ML estimates.

[ML-r²SCAN+rVV10 with HSE06 band edges] Cmcm TiSi2(010) on Pc Ag2ZnSiS4(010) (remark: this method failed a lab check): n-SBH = 1.1 eV
[ML-r²SCAN+rVV10 with HSE06 band edges] 3C-Ag(100) contact on cubic ZnGa₂O₄(110) (remark: this method failed a lab check): n-SBH = 0.8 eV